## WSb2S in C2/m
ML-r2SCAN+rVV10 results
Young's modulus: 82 GPa

## YBi2AuO6 in #10
ML-r2SCAN shifted to the HSE06 gap results
refractive index at 589 nm: 2.5